ML-DFT (r2SCAN) predicts that Cu$_{2}$PdGa$_{3}$ (space group Cm) has a hyperbolic window width of 0.000 eV.